{"compound": "amorphous Ge12Se66S22", "method": "ML-r2SCAN+rVV10", "remark": "a learned potential made the glass", "mean coordination number ⟨r⟩": 2.2}
{"compound": "amorphous Co91B6Nb3", "method": "ML-r2SCAN", "remark": "a learned potential made the glass", "mean coordination number ⟨r⟩": 12.5}
{"compound": "amorphous gallium-arsenic-sulfur (13 at.% Ga, 8 at.% As and 79 at.% S)", "method": "ML-r2SCAN+rVV10", "remark": "a learned potential made the glass", "mean coordination number ⟨r⟩": 2.4}
{"compound": "amorphous germanium-silicon-tellurium (28 at.% Ge, 31 at.% Si and 41 at.% Te)", "method": "ML-r2SCAN+rVV10", "remark": "a learned potential made the glass", "mean coordination number ⟨r⟩": 3.2}
{"compound": "amorphous germanium-antimony-tellurium-sulfur (27 at.% Ge, 20 at.% Sb, 18 at.% Te and 35 at.% S)", "method": "ML-r2SCAN+rVV10", "remark": "a learned potential made the glass", "mean coordination number ⟨r⟩": 2.8}
{"compound": "amorphous Si₀.₇₀₁C₀.₁₃₄N₀.₁₆₄:H (33 at.% H, density 2.010 g/cm³)", "method": "ML-r2SCAN+rVV10", "remark": "a learned potential made the glass; the potential biases the coordination", "mean coordination number ⟨r⟩": 3.8}
{"compound": "iron-aluminum-silicon-boron glass (62 at.% Fe, 12 at.% Al, 4 at.% Si and 22 at.% B)", "method": "ML-r2SCAN", "remark": "a learned potential made the glass", "mean coordination number ⟨r⟩": 12.0}
{"compound": "amorphous calcium-germanium-tellurium (25 at.% Ca, 30 at.% Ge and 45 at.% Te)", "method": "ML-r2SCAN+rVV10", "remark": "a learned potential made the glass", "mean coordination number ⟨r⟩": 4.2}
{"compound": "titanium-iron-tantalum-boron glass (47 at.% Ti, 28 at.% Fe, 8 at.% Ta and 17 at.% B)", "method": "ML-r2SCAN", "remark": "a learned potential made the glass", "mean coordination number ⟨r⟩": 12.0}
{"compound": "cobalt-tantalum-boron glass (62 at.% Co, 12 at.% Ta and 26 at.% B)", "method": "ML-r2SCAN", "remark": "a learned potential made the glass", "mean coordination number ⟨r⟩": 11.9}
{"compound": "amorphous germanium-silicon-tellurium-sulfur (8 at.% Ge, 18 at.% Si, 48 at.% Te and 26 at.% S)", "method": "ML-r2SCAN+rVV10", "remark": "a learned potential made the glass", "mean coordination number ⟨r⟩": 2.6}
{"compound": "amorphous Si27H24N49 at 1.985 g/cm³", "method": "ML-r2SCAN+rVV10", "remark": "a learned potential made the glass; the potential biases the coordination", "mean coordination number ⟨r⟩": 3.6}
{"compound": "amorphous Ge51Si11Te38", "method": "ML-r2SCAN+rVV10", "remark": "a learned potential made the glass", "mean coordination number ⟨r⟩": 3.2}
{"compound": "nickel-magnesium-phosphorus glass (77 at.% Ni, 7 at.% Mg and 16 at.% P)", "method": "ML-r2SCAN", "remark": "a learned potential made the glass", "mean coordination number ⟨r⟩": 12.0}
{"compound": "amorphous germanium-phosphorus-selenium (27 at.% Ge, 31 at.% P and 42 at.% Se)", "method": "ML-r2SCAN+rVV10", "remark": "a learned potential made the glass", "mean coordination number ⟨r⟩": 2.8}
{"compound": "amorphous Si62Ga38 at 2.531 g/cm³", "method": "ML-r2SCAN+rVV10", "remark": "a learned potential made the glass; the potential biases the coordination", "mean coordination number ⟨r⟩": 4.2}
{"compound": "amorphous molybdenum-nitrogen-hydrogen (44 at.% Mo, 21 at.% N and 35 at.% H, density 2.507 g/cm³)", "method": "ML-r2SCAN+rVV10", "remark": "a learned potential made the glass; the potential biases the coordination", "mean coordination number ⟨r⟩": 5.7}
{"compound": "amorphous Ge25Se62Te13", "method": "ML-r2SCAN+rVV10", "remark": "a learned potential made the glass", "mean coordination number ⟨r⟩": 2.5}
{"compound": "amorphous germanium-phosphorus-tellurium-selenium (13 at.% Ge, 23 at.% P, 40 at.% Te and 24 at.% Se)", "method": "ML-r2SCAN+rVV10", "remark": "a learned potential made the glass", "mean coordination number ⟨r⟩": 2.5}
{"compound": "amorphous germanium-tellurium-selenium-sulfur (6 at.% Ge, 48 at.% Te, 6 at.% Se and 40 at.% S)", "method": "ML-r2SCAN+rVV10", "remark": "a learned potential made the glass", "mean coordination number ⟨r⟩": 2.2}
{"compound": "amorphous Si80N20 at 2.270 g/cm³", "method": "ML-r2SCAN+rVV10", "remark": "a learned potential made the glass; the potential biases the coordination", "mean coordination number ⟨r⟩": 3.7}
{"compound": "amorphous copper-antimony-tellurium (13 at.% Cu, 22 at.% Sb and 65 at.% Te)", "method": "ML-r2SCAN+rVV10", "remark": "a learned potential made the glass", "mean coordination number ⟨r⟩": 3.0}
{"compound": "amorphous germanium-silicon-tellurium-selenium (34 at.% Ge, 25 at.% Si, 26 at.% Te and 15 at.% Se)", "method": "ML-r2SCAN+rVV10", "remark": "a learned potential made the glass", "mean coordination number ⟨r⟩": 3.2}
{"compound": "amorphous germanium-antimony-tellurium-selenium (7 at.% Ge, 29 at.% Sb, 12 at.% Te and 52 at.% Se)", "method": "ML-r2SCAN+rVV10", "remark": "a learned potential made the glass", "mean coordination number ⟨r⟩": 2.5}
{"compound": "amorphous antimony-selenium-sulfur (13 at.% Sb, 69 at.% Se and 18 at.% S)", "method": "ML-r2SCAN+rVV10", "remark": "a learned potential made the glass", "mean coordination number ⟨r⟩": 2.1}
{"compound": "amorphous Si₀.₄₁₇B₀.₁₆₇N₀.₄₁₇:H (52 at.% H, density 2.545 g/cm³)", "method": "ML-r2SCAN+rVV10", "remark": "a learned potential made the glass; the potential biases the coordination", "mean coordination number ⟨r⟩": 3.9}
{"compound": "amorphous germanium-silicon-tellurium-selenium (9 at.% Ge, 22 at.% Si, 42 at.% Te and 27 at.% Se)", "method": "ML-r2SCAN+rVV10", "remark": "a learned potential made the glass", "mean coordination number ⟨r⟩": 2.6}
{"compound": "nickel-iron-boron glass (57 at.% Ni, 27 at.% Fe and 16 at.% B)", "method": "ML-r2SCAN", "remark": "a learned potential made the glass", "mean coordination number ⟨r⟩": 12.1}
{"compound": "amorphous Ge30S7Se63", "method": "ML-r2SCAN+rVV10", "remark": "a learned potential made the glass", "mean coordination number ⟨r⟩": 2.6}
{"compound": "amorphous germanium-arsenic-selenium (33 at.% Ge, 44 at.% As and 23 at.% Se)", "method": "ML-r2SCAN+rVV10", "remark": "a learned potential made the glass", "mean coordination number ⟨r⟩": 3.1}
{"compound": "amorphous tantalum-tellurium (19 at.% Ta and 81 at.% Te)", "method": "ML-r2SCAN+rVV10", "remark": "a learned potential made the glass", "mean coordination number ⟨r⟩": 3.4}
{"compound": "amorphous cobalt-nickel-tellurium (86 at.% Co, 9 at.% Ni and 5 at.% Te)", "method": "ML-r2SCAN", "remark": "a learned potential made the glass", "mean coordination number ⟨r⟩": 12.1}